To the reader: each result here is what a machine-learned model estimates the named functional would give, not a calculation or measurement. Some random noise has been added.

Next is the zirconium–barium complex (Zr_i–Ba_Ca) in cubic CaF2, where estimated HSE06 puts the binding energy (positive if they attract) (between neutral defects) at about 1.0 eV.
What does estimated r²SCAN give for the segregation energy (energy change on moving the dopant from inside the semiconductor to its most stable interface site) of an interface between Bi and Si(001) containing carbon on a host lattice site (remark: an idealized interface)? about 0.0 eV.
For a system consisting of ruthenium at an interstitial site at the interface of RhGe on Ge(001) (remark: an idealized interface), the estimated r²SCAN bulk-to-interface transfer energy (dopant energy at the best interface site minus that in the semiconductor) is about -2.8 eV.
The estimated HSE06 functional places the E$_{bind}$ for neutral defects (isolated defects minus complex) for a P$_\text{Al}$-Na$_\text{i}$ pair in wurtzite aluminium nitride (P6$_{3}$mc) at 1.24 eV.
